Surrogate-model predictions for known or invented materials:

Cu2MnTaO6 (P1) / ML-r2SCAN+U and HSE06 / total (electronic + ionic) dielectric constant 22.9
CaY2Zn15S19 (Pm) / ML-r2SCAN meta-GGA / total (electronic + ionic) dielectric constant 10.0
CsSn2(PO4)3 (R-3) / ML-r2SCAN meta-GGA / total (electronic + ionic) dielectric constant 7.1
K2B6H6 (Fm-3m) / ML-r2SCAN meta-GGA / total (electronic + ionic) dielectric constant 4.58